Learned estimates of DFT results for possibly hypothetical materials (not simulated directly):

When monolayer MoSSe (Se side down) on Cd(10-10) is calculated with ML-r2SCAN+rVV10 with HSE06 band edges (remark: this method failed a lab check), the n-type SBH is 0.68 eV.

We ran ML-r2SCAN+rVV10 with HSE06 band edges on monolayer ZrSe$_3$/NiTe$_2$ (remark: this method failed a lab check) and found that its n-type SBH is 0.41 eV.

When monolayer MoTe2 on Pt(100) is calculated with ML-r2SCAN+rVV10 with HSE06 band edges (remark: this method failed a lab check), the n-type SBH is 0.82 eV.

When monolayer MoTe$_2$/NbN (100) is calculated with ML-r2SCAN+rVV10 with HSE06 band edges (remark: this method failed a lab check), the n-type SBH is 0.32 eV.

When monolayer phosphorene on Cu(111) is calculated with ML-r2SCAN+rVV10 with HSE06 band edges (remark: this method failed a lab check), the n-type SBH is 0.46 eV.

When monolayer WSSe (S side down)/TiN (100) is calculated with ML-r2SCAN+rVV10 with HSE06 band edges (remark: this method failed a lab check), the n-type SBH is 0.13 eV.

When monolayer Bi$_2$Te$_3$/Ni (100) is calculated with ML-r2SCAN+rVV10 with HSE06 band edges (remark: this method failed a lab check), the n-type SBH is -0.61 eV.

When monolayer GaTe/Ru (11$\bar{2}$0) is calculated with ML-r2SCAN+rVV10 with HSE06 band edges (remark: this method failed a lab check), the n-type SBH is 0.88 eV.

When monolayer ZrNCl on Ag(111) is calculated with ML-r2SCAN+rVV10 with HSE06 band edges (remark: this method failed a lab check), the n-type SBH is 0.12 eV.

When monolayer WSi$_2$N$_4$/Pb (110) is calculated with ML-r2SCAN+rVV10 with HSE06 band edges (remark: this method failed a lab check), the n-type SBH is 0.63 eV.

When monolayer InSe/1T-TaSe$_2$ is calculated with ML-r2SCAN+rVV10 with HSE06 band edges (remark: this method failed a lab check), the n-type SBH is 0.84 eV.

We ran ML-r2SCAN+rVV10 with HSE06 band edges on monolayer antimonene/Mo (111) (remark: this method failed a lab check) and found that its n-type SBH is 1.03 eV.

When monolayer Sb$_2$Te$_3$/Ta (111) is calculated with ML-r2SCAN+rVV10 with HSE06 band edges (remark: this method failed a lab check), the n-type SBH is 0.02 eV.

When monolayer GaSe/RuAl (110) is calculated with ML-r2SCAN+rVV10 with HSE06 band edges (remark: this method failed a lab check), the n-type SBH is 1.00 eV.

When monolayer ZrSe$_3$/Ag (100) is calculated with ML-r2SCAN+rVV10 with HSE06 band edges (remark: this method failed a lab check), the n-type SBH is 0.33 eV.

We ran ML-r2SCAN+rVV10 with HSE06 band edges on monolayer GaSe/Ag (110) (remark: this method failed a lab check) and found that its n-type SBH is 0.53 eV.